- Nb4Si in P42/mmc: ML-r²SCAN, from the Fermi surface mean plasma frequency 3.31 eV
- Ti2Au5As2 in Pmc21: ML-DFT (r2SCAN) plasma frequency 2.17 eV
- AlZnCu2Sc in Imm2: ML-DFT (r2SCAN) plasma frequency 6.12 eV
- LaY3Sb4 in Cmmm: ML-r²SCAN+rVV10 plasma frequency 1.78 eV
- Ta9B19N25 in P3: ML-DFT (r2SCAN) plasma frequency 2.26 eV
- IrSr2N2 in I4/mmm: ML-DFT (r2SCAN) plasma frequency 1.79 eV
- RbLiSnSb2 in I-4m2: ML-r²SCAN+rVV10 plasma frequency 0.58 eV
- In9Zn2Ca8 in P2/c: ML-DFT (r2SCAN) plasma frequency 3.34 eV